Compound & Space group & System & Theory & Remark & Result \\
\hline
a-Mg-Si-Al-O (cation ratio Mg:Si:Al = 47:30:23) & - & - & ML-r²SCAN & a learned potential made the glass & energy of formation per atom -2.97 eV per atom \\
ScTaSnC & P63mc & - & ML-r²SCAN & - & ωp 4.63 eV \\
Mg2HgCaS4 & I-42m & - & ML-r2SCAN+rVV10 & - & formation energy from the elements -1.42 eV per atom \\
amorphous germanium-tellurium-selenium (22 at.% Ge, 29 at.% Te and 49 at.% Se) & - & - & ML-HSE06 & a learned potential made the glass & estimated gap without tail states 1.86 eV \\
GaVO4 & Cmcm & N substitutional on O (N_O) & ML-r2SCAN with HSE06 band edges & further charges may be stable & trap level Et − Ev (−/0) 2.30 eV \\
C2H9N9O & P-1 & - & ML-r²SCAN & - & ε∞ (r2SCAN) 2.67 \\
Cs2Li3Cu3Bi5Sb2 (10-10) & P63mc & - & ML-r2SCAN+rVV10 & - & vacuum work function 3.22 eV \\
C12H8O4Pb & C2/c & (51-1) surface & ML-r²SCAN & - & E_surf 0.13 J m⁻² \\
HMoN2 (012) & Pmm2 & - & ML-r²SCAN & - & E_surf 1.59 J m⁻² \\
Ba2CuSb2 & I4cm & - & ML-r2SCAN+rVV10 & without LO-TO splitting & highest Γ-point phonon frequency 177 cm⁻¹ \\
P63/m LaBr3(10-10) on P3221 SiO2(10-10) & - & - & ML-r2SCAN+rVV10 with HSE06 band edges & - & VBO (LaBr3 − SiO2) 2.17 eV \\
In2Cu4SiCl2O10 & Imm2 & - & ML-r²SCAN & - & effective hole mass 4.7 m0 \\
Sc3Nb3Sb2C6 & Pmmn & - & ML-r²SCAN & - & ρ(300 K) 38.3 μΩ cm \\
LaScAsSe & R3m & - & ML-r2SCAN+rVV10 & - & formation energy from the elements -1.91 eV per atom \\
Al2SiS4 & Pbcm & - & ML-r2SCAN and r2SCAN+rVV10 & - & high-frequency dielectric constant 5.91 \\
CaBAsO5 & C2/c & - & ML-r²SCAN & - & ε∞ (r2SCAN) 3.43 \\
C4N6 & Cmce & - & ML-HSE06 with spin-orbit coupling where it matters, over all directions & - & electron effective mass 3.1 m0 \\
Fr5LiPbF10 & P-3m1 & - & ML-r²SCAN & - & formation energy from the elements -2.74 eV per atom \\
CuGaSe2(110)/SrF2(110) heterojunction & - & - & ML-r2SCAN+rVV10 with HSE06 band edges & - & VBO (CuGaSe2 − SrF2) 5.18 eV \\
hexagonal NbN(10-10) deposited on KNdTe2(10-11) & - & - & ML-r2SCAN+rVV10 with HSE06 band edges & this method failed a lab check; 4f levels left out & electron injection barrier 1.32 eV \\
SiC & P3m1 & Al substitutional on Si (Al_Si) & ML-r2SCAN with HSE06 band edges & further charges may be stable & trap level Et − Ev (0/+) 0.03 eV \\
Fr2Zr(BO3)2 & R-3m & - & ML-r²SCAN & - & directionally averaged lattice thermal conductivity κl at 300 K for a monoisotopic composition (Peierls–Boltzmann equation, r2SCAN) 2.23 W m-1 K-1 \\
1L PdSe2 in contact with As(0001) & - & - & ML-r2SCAN+rVV10 & - & unrelaxed work of separation W_sep 0.30 J m⁻² \\
Os(0001) on ZnF2(110) (rutile structure) & - & - & ML-r2SCAN+rVV10 with HSE06 band edges & - & electron injection barrier 1.96 eV \\
amorphous Ti59K41 oxide & - & - & ML-r2SCAN+rVV10 & a learned potential made the glass & E-modulus 55 GPa \\
GaTiV2O6 (01-12) & R3 & - & ML-r²SCAN & - & E_surf 1.31 J m⁻² \\
hexagonal close-packed Os & - & dilute limit of Ti doping & ML-r²SCAN & - & solution energy referenced to the solute's elemental chemical potential -0.96 eV \\
RbLi2AsS4 & I-42m & - & ML-r2SCAN+rVV10 & - & estimated bandgap 2.21 eV \\
Y0.5Bi0.5Al0.25In0.75O3/AgNbO3, (001) orientation, at the in-plane lattice constant of CaSnO3 & - & - & an ML model of a dielectric-dependent hybrid + spin-orbit coupling & this method failed a lab check & VBO (Y0.5Bi0.5Al0.25In0.75O3 − AgNbO3) 0.08 eV \\
Cu2SiO4 & Fddd & Cu-on-Si antisite defect (Cu_Si) & ML-r2SCAN+rVV10 with HSE06 band edges & further charges may be stable & trap level Et − Ev (−/0) 1.53 eV \\
ThO2(111)/Ag3PS4(010) stack & - & - & ML-r2SCAN+rVV10 & this method failed a lab check & work of separation (WoS) 0.57 J m⁻² \\
P-3m1 Ge2As2Te5(0001) on Fm-3m CaF2(111) & - & - & ML-r2SCAN+rVV10 & this method failed a lab check & work of separation (WoS) 0.24 J m⁻² \\